Estimates, from a fitted model

# ML-estimated nanoindentation hardness [gigapascals]; ML-estimated bulk modulus B [GPa]; ML-estimated rigidity [gigapascals]
NdB12 | 33.6 214 191
Li2SnC | 2.82 49.5 29.8